interface between NiSi and a-HfO2 | ML-r²SCAN (remark: a learned potential made the glass; this method failed a lab check) | effective work function 4.0 eV
interface between MoSb and a-HfO2 | ML-r²SCAN (remark: a learned potential made the glass; this method failed a lab check) | effective work function 4.5 eV